# ML estimates for materials that may not exist

Rb6Mg3Br4Cl8 (space group R-3m) by ML-r2SCAN+rVV10 and r2SCAN → strongest infrared line 294 cm-1
ScBSe3 (space group Ama2, orthorhombic) by ML-r2SCAN+rVV10 and r2SCAN → strongest infrared line 614 cm-1
calcium nitride bromide (Ca2NBr) (space group R-3m, rhombohedral) by ML-r²SCAN → strongest infrared line 320 cm-1
Ag3TaTe2S2 (space group Cmm2, orthorhombic) by ML-r2SCAN+rVV10 and r2SCAN → strongest infrared line 398 cm-1
NaNiCoF6 (space group Pc, monoclinic) by ML-r2SCAN+U and HSE06 → strongest infrared line 487 cm-1
YFeMoO6 (space group P-31c, trigonal) by ML-r2SCAN+U and HSE06 → strongest infrared line 334 cm-1
Y6RhS12 (space group R-3, rhombohedral) by ML-r2SCAN and HSE06 → strongest infrared line 231 cm-1
Rb2MgCl4 (space group Pnma) by ML-r2SCAN+rVV10 and r2SCAN → strongest infrared line 413 cm-1
tellurium disulfide (TeS2) (space group C2, monoclinic) by ML-r2SCAN+rVV10 and r2SCAN → strongest infrared line 201 cm-1
N2TeS2 (space group C2/m, monoclinic) by ML-r2SCAN+rVV10 and r2SCAN → strongest infrared line 100 cm-1
Ca3AlHO4 (space group I4/mcm) by ML-r²SCAN → strongest infrared line 740 cm-1
Tl4SiTe4 (space group P1, triclinic) by ML-r2SCAN+rVV10 and r2SCAN → strongest infrared line 306 cm-1